Estimated by a model fitted to DFT

formula & theory & remark & ideal work of separation [J m-2] \\
\hline
Pm-3m LaMg(100) on R-3m MgAl2Se4(0001) & surrogate r2SCAN+rVV10 & this method failed a lab check: work of separation & 0.66 \\
C2/c Cu$_6$Sn$_5$(001) covered by Pnma TiSi(001) & surrogate r2SCAN+rVV10 & - & 2.37 \\
C2/c ZnSiO$_3$(110) covered by Pbam Y$_4$C$_5$(110) & surrogate r2SCAN+rVV10 & this method failed a lab check: work of separation & 1.86 \\
P4/nmm InBi(102) on Pnma YScO3(110) & surrogate r2SCAN+rVV10 & this method failed a lab check: work of separation & 0.7 \\
Pm$\bar{3}$m HoHg(111) covered by Pbcn V$_2$C(010) & surrogate r2SCAN+rVV10 & - & 3.28 \\
C2/m Zn$_2$V$_2$O$_7$(021) covered by I$\bar{4}$2d CuAlSe$_2$(110) & surrogate r2SCAN+rVV10 & - & 0.92 \\
Fm$\bar{3}$m TbN(100) covered by P6$_3$/mmc PdTe(10$\bar{1}$0) & surrogate r2SCAN+rVV10 & this method failed a lab check: work of separation & 0.86 \\
R$\bar{3}$c Ti$_2$O$_3$(0001) covered by Fm$\bar{3}$m LaMg$_3$(111) & surrogate r2SCAN+rVV10 & - & 2.61 \\
Cmc2$_1$ Bi$_2$SiO$_5$(110) covered by R3m MoS$_2$(0001) & surrogate r2SCAN+rVV10 & - & 0.24 \\
RuAl(110) coating on Ca-terminated CaZrO$_3$(010) & surrogate r2SCAN+rVV10 & this method failed a lab check: a work of adhesion's change between two substrates & 1.17 \\
Fm-3m GeTe(110) on Fm-3m RbI(110) & surrogate r2SCAN+rVV10 & - & 0.25 \\
Im$\bar{3}$m Na(110) covered by Fm$\bar{3}$m Ni(111) & surrogate r2SCAN+rVV10 & - & 1.54 \\
Pnma IrGe(001) on Fm-3m TiN(100) & surrogate r2SCAN+rVV10 & - & 1.64 \\
C2/m Hf$_2$Te(001) covered by Fm$\bar{3}$m Ca(110) & surrogate r2SCAN+rVV10 & - & 1.1 \\
Fm-3m Cu(111) on Fm-3m PtSn2(110) & surrogate r2SCAN+rVV10 & - & 2.18 \\
Cmcm Nb$_2$B$_3$(111) covered by I$\bar{4}$2m V$_3$S(110) & surrogate r2SCAN+rVV10 & - & 3.98 \\